Working with Si3SnBr16? Remember its ML-estimated formation enthalpy is -0.91 eV per atom. Working with LiCr2O2? Remember its ML-estimated formation enthalpy is -1.72 eV per atom. Working with ReAgSe4? Remember its ML-estimated formation enthalpy is -0.29 eV per atom. Working with La6Li23? Remember its ML-estimated formation enthalpy is 0.01 eV per atom.